Machine-learning estimates, not calculations

{"formula": "film of tetragonal TaRu(101) on monoclinic NbSb2(001)", "xc": "ML-predicted r2SCAN+rVV10", "interface separation energy [J/m²]": 3.56}
{"formula": "Re(0001) on V2O5(001) (shcherbinaite structure)", "xc": "ML-predicted r2SCAN+rVV10", "remark": "this method failed a lab check: a work of adhesion's change between two substrates", "work of interfacial separation per unit area [J/m²]": 1.5}
{"formula": "Immm Ti3B4(001) on R3m CsGeI3(11-20)", "xc": "ML-predicted r2SCAN+rVV10", "remark": "this method failed a lab check: work of separation", "interface separation energy [J/m²]": 1.53}
{"formula": "film of monoclinic TaAs2(10-1) on cubic TaC(100)", "xc": "ML-predicted r2SCAN+rVV10", "interface separation energy [J/m²]": 1.09}